Estimates from a network trained on simulations for real and hypothetical materials (not calculations)

crystal	symmetry	method	remark	result
KLiHgTe₂	#119	ML-r2SCAN+rVV10	-	electron effective mass m* 0.146 m0
Mn3Sc3TiN8	Fmm2	ML-r²SCAN	-	unscreened plasma frequency 2.14 eV
a-Ag₉As₉₁ (at.%)	-	ML-r2SCAN+rVV10	a learned potential made the glass	density 5.35 g/cm^3
ZnSe(110) on top of In₂Ge₂O₇(010)	-	ML-r2SCAN+rVV10 with HSE06 band edges	-	valence band offset (ZnSe relative to In₂Ge₂O₇) 2.50 eV